Estimated by a model fitted to DFT

Y(0001)/BN(110) (zinc blende type) interface
functional: ML-r²SCAN+rVV10
remark: this method failed its lab check
work of separation: 2.1 J/m²